Approximate values from a learned model:

ML-RPBE gives the (001) TeS surface in Pnma, orthorhombic an adsorption energy of atomic hydrogen at the GGA-RPBE level of 0.58 eV.
ML-RPBE gives the (10-2) Ca4Mn4TeS7 surface in P21/c, monoclinic a ΔE_CO* (RPBE) of -0.30 eV.
ML-HSE predicts that the (010) Sr2LaRuO6 surface in Pc, monoclinic (from the bulk band edges) has a VBM depth below vacuum of 6.15 eV.
ML-r²SCAN gives TiV on a zirconia substrate (remark: a learned potential made the glass; this method failed a lab check) a metal gate effective work function of 3.79 eV.
ML-r²SCAN predicts that Rh with Co in solid solution (650 K) has a ΔG_seg (bulk → GB) of -0.18 eV.
ML-r2SCAN+rVV10 with HSE06 band edges predicts that the RbErO2 (0001)/triclinic HZO (001) [baddeleyite (001)] interface (remark: 4f levels left out) has a valence band offset Ev(RbErO2) − Ev(HfZrO4) of 4.34 eV.
ML-r2SCAN, quasi-harmonic to first order gives PbZnVO4(OH) in Pnma a mean linear thermal expansion coefficient at 300 K from r2SCAN of 12.6 10⁻⁶/K.
ML-r²SCAN gives CsGeAt3 in R3m, rhombohedral a formation energy of -0.75 eV atom⁻¹.